ML-r²SCAN+rVV10 gives C10H7Cu3I2B2S (space group C2/m) a me* of 1.97 mₑ.

ML-DFT-r2SCAN predicts that W3Sc2N6 (space group P43212) has a me* of 1.11 mₑ.

ML-DFT-r2SCAN gives LiBiF6 (lithium hexafluorobismuthate) (space group R-3) a me* of 1.26 mₑ.

ML-DFT-r2SCAN gives CoCrO4 (cobaltous chromate) (space group Cmcm) a me* of 3.1 mₑ.

ML-r²SCAN+rVV10 predicts that ZrFSI (space group R3m) has a me* of 1.13 mₑ.

ML-DFT-r2SCAN predicts that BaB2O4 (barium metaborate) (space group Imma) has a me* of 0.63 mₑ.

ML-DFT-r2SCAN gives PbZrSiO5 (space group C2/c) a me* of 1.38 mₑ.

ML-DFT-r2SCAN gives PaCu2SeS2 (space group C2/m) a me* of 3.7 mₑ.

ML-DFT-r2SCAN gives PuLiNaS3 (space group P21/m) a me* of 12.4 mₑ.

ML-r²SCAN+rVV10 gives YSrLiCl6 (space group P-31c) a me* of 3.9 mₑ.

ML-r²SCAN+rVV10 gives Bi2Tl2CeRbTe3Se3 (space group R3m) a me* of 0.36 mₑ.

ML-DFT-r2SCAN gives ZrLiBa4Sb3O14 (space group Im-3m) a me* of 0.41 mₑ.

ML-DFT-r2SCAN predicts that Sc6Ba5O14 (space group Cmc21) has a me* of 0.92 mₑ.

ML-DFT-r2SCAN gives triclinic samarium orthoborate a me* of 2.68 mₑ.

ML-DFT-r2SCAN gives β-sodium monouranate (space group Pbca) a me* of 32 mₑ.

ML-r²SCAN+rVV10 predicts that MnSb2Te4 (manganese antimony telluride) (space group Cc) has a me* of 0.46 mₑ.

ML-DFT-r2SCAN predicts that Na2GeN2 (space group Ibam) has a me* of 0.31 mₑ.

ML-r²SCAN+rVV10 predicts that Ac2CeK3Se6 (space group C2/m) has a me* of 25.7 mₑ.

ML-DFT-r2SCAN predicts that La2Ce14Ti3CoCu4O42 (space group P-1) has a me* of 22.6 mₑ.

ML-DFT-r2SCAN predicts that Ca2(SeO3)3·3H2O (space group R3c) has a me* of 3.3 mₑ.

ML-DFT-r2SCAN gives HgGa2S4 (space group Fd-3m) a me* of 0.138 mₑ.

ML-r²SCAN+U gives Y2PO5H (space group Pnnm) a me* of 1.58 mₑ.

ML-r²SCAN+rVV10 predicts that TiHfN2Br2 (space group Pmm2) has a me* of 0.60 mₑ.

ML-DFT-r2SCAN predicts that LiNbF6 (lithium hexafluoroniobate) (space group R-3) has a me* of 27.6 mₑ.

ML-DFT-r2SCAN gives Cs8ScAg7Ge7F46 (space group Pnma) a me* of 0.62 mₑ.

ML-r²SCAN+rVV10 gives AgLaCaS3 (space group C2/m) a me* of 0.46 mₑ.

ML-r²SCAN+U predicts that NiV4O12 (space group C2/c) has a me* of 3.6 mₑ.

ML-r²SCAN+rVV10 predicts that Ba3CaSe4 (space group Cmmm) has a me* of 0.43 mₑ.

ML-r²SCAN+rVV10 predicts that TcCs6Sb2Br5Cl (space group I-4m2) has a me* of 2.61 mₑ.

ML-DFT-r2SCAN predicts that Ag5Li3K2Ge5O10 (space group I-4) has a me* of 0.67 mₑ.

ML-r²SCAN, without spin-orbit coupling, over all directions predicts that Be3U2MgBa3B2O16 (space group Cmm2) has a me* of 30 mₑ.

ML-r²SCAN+rVV10 predicts that In2TlKTe4 (space group I422) has a me* of 0.34 mₑ.